These calculated values have been blurred a little, so none is exact

Within approximate HSE06, Ca on Y's site next to N on O's site in bixbyite Y2O3 is found to have an energy gain upon Ca_Y(-1) + N_O(+4) → Ca_Y–N_O(+3) of 2.01 eV.
Within approximate HSE06, one H atom in an interstitial position paired with Te substituting for As at nearest-neighbour distance in zinc-blende GaAs (F-43m) is found to have a binding energy (positive if they attract) (Te_As(+1) + H_i(+1) → Te_As–H_i(+2)) of -0.19 eV.
Sn on Ge's site next to interstitial H in germanium was studied in approximate HSE06, where its neutral binding energy equals 0.09 eV.
Within approximate HSE06, N on O's site next to Y on Ti's site in anatase (TiO2) is found to have a fixed-charge binding energy for N_O(+2) + Y_Ti(-1) → N_O–Y_Ti(+1) of 0.6 eV.
Within approximate HSE06, S on the O sublattice in the first coordination shell of one S atom in place of a host O atom in α-quartz SiO2 is found to have a neutral complex dissociation energy of -0.22 eV.
Within approximate HSE06, a single F interstitial and an extra F atom between lattice sites on neighbouring sites in wurtzite GaN (P63mc) (remark: the host may rearrange around F_i–F_i(+2); a lower state of F_i–F_i(+2) may be missing; F_i can rearrange into a lower defect) is found to have a binding energy (positive if they attract) (F_i(+1) + F_i(+1) → F_i–F_i(+2)) of 3.92 eV.
Within approximate HSE06, a complex of Cl in place of one O atom and a N atom occupying an O site in m-ZrO2 (remark: the host may rearrange around Cl_O–N_O(+2)) is found to have a binding energy (positive if they attract) (Cl_O(+1) + N_O(+1) → Cl_O–N_O(+2)) of 0.84 eV.
Within approximate HSE06, substitutional B on the Be sublattice next to a Li atom occupying a Be site in wurtzite BeO is found to have a binding energy evaluated at the valence band's top of -0.25 eV.
Within approximate HSE06, La occupying one Al site with the O monovacancy as its nearest neighbour in alpha-Al2O3 is found to have a charge-conserving binding energy for La_Al(0) + v_O(-2) → La_Al–v_O(-2) of 1.69 eV.
Ga on Si's site next to interstitial Cr in diamond cubic Si (Fd-3m) was studied in approximate HSE06, where its binding energy (positive if they attract) (Ga_Si(-1) + Cr_i(+1) + h⁺ → Ga_Si–Cr_i(+1)) equals 0.89 eV.
Within approximate HSE06, an extra, interstitial H atom paired with a H atom at an interstitial site in wurtzite AlN (P63mc) is found to have a pair binding energy (H_i(+1) + H_i(+1) → H_i–H_i(+2)) of -0.23 eV.
Cd on Ga's site next to a vacancy of P in zinc-blende GaP was studied in approximate HSE06 (remark: v_P can rearrange into a lower defect), where its defect-pair binding energy for Cd_Ga(-1) + v_P(0) → Cd_Ga–v_P(-1) equals 0.92 eV.
The Ga_Mg-Ga_Mg complex in B1 MgO was studied in approximate HSE06, where its fixed-charge binding energy (q = -2) equals -0.19 eV.
The nearest-neighbour configuration of a single P atom replacing Si and a single P atom replacing C in 4H-SiC was studied in approximate HSE06, where its charge-conserving binding energy for P_C(+1) + P_Si(+1) + 2 e⁻ → P_C–P_Si(0) equals 1.21 eV.
Within approximate HSE06, interstitial H beside N substituting for O in polar orthorhombic HfO2 is found to have a binding energy for all-neutral constituents of 5 eV.
A complex of Be substituting for C and C at an interstitial site at nearest-neighbour separation in diamond was studied in approximate HSE06, where its complex binding energy, Be_C(-2) + C_i(0) → Be_C–C_i(-2) equals 0.68 eV.